Surrogate-model predictions

| compound | theory | remark | W_sep [J m-2] |
|---|---|---|---|
| barium tritelluride (100) (P-421m) with a technetium (10-10) (P63/mmc) overlayer | ML-r2SCAN+rVV10 | this method failed a lab check: work of separation | 2.4 |
| C2/c Nb2O5(111) on P21/c ZrO2(111) | ML-r2SCAN+rVV10 | - | 1.4 |
| P6/mmm MgB2(10-11) on Fm-3m Pt(100) | ML-r2SCAN+rVV10 | - | 4.5 |
| cadmium sulfide (10-10) (P63mc) with a cesium fluoride (100) (Fm-3m) overlayer | ML-r2SCAN+rVV10 | - | 0.5 |
| MgSe2 (100) (Pa-3) with a scandium antimonide (100) (Fm-3m) overlayer | ML-r2SCAN+rVV10 | this method failed a lab check: work of separation | 0.5 |
| lithium peroxide (0001) (P63/mmc) with a molybdenum disilicide (101) (I4/mmm) overlayer | ML-r2SCAN+rVV10 | this method failed a lab check: work of separation | 1.1 |
| NaErS2 (0001) (R-3m) with a zirconium monosilicide (001) (Cmcm) overlayer | ML-r2SCAN+rVV10 | this method failed a lab check: work of separation | 0.7 |
| yttrium platinum antimonide (100) (F-43m) with a niobium arsenide (001) (I41md) overlayer | ML-r2SCAN+rVV10 | this method failed a lab check: work of separation | 2.9 |
| Pnma NiSi(111) on P42/mnm SnO2(101) | ML-r2SCAN+rVV10 | this method failed a lab check: work of separation | 2.4 |
| BaMg2P2 (0001) (P-3m1) with a BaPd (010) (Cmcm) overlayer | ML-r2SCAN+rVV10 | this method failed a lab check: work of separation | 0.7 |
| tin (101) (I41/amd) with a titanium trialuminide (112) (I4/mmm) overlayer | ML-r2SCAN+rVV10 | - | 1.7 |
| zirconium ditelluride (0001) (P-3m1) with a Cu3Al (100) (Pmmn) overlayer | ML-r2SCAN+rVV10 | - | 0.9 |
| magnesium (0001) in contact with antimony trioxide (100) | ML-r2SCAN+rVV10 | this method failed a lab check: a work of adhesion's change between two substrates | 0.3 |
| scandium monosulfide (100) (Fm-3m) with a LuIr2 (100) (Fd-3m) overlayer | ML-r2SCAN+rVV10 | - | 2.5 |
| Zr5Te6 (10-11) (P-3m1) with a SrSn (001) (Cmcm) overlayer | ML-r2SCAN+rVV10 | - | 0.7 |
| chromium monoboride (111) (Cmcm) with a cobalt distannide (101) (I4/mcm) overlayer | ML-r2SCAN+rVV10 | - | 2.3 |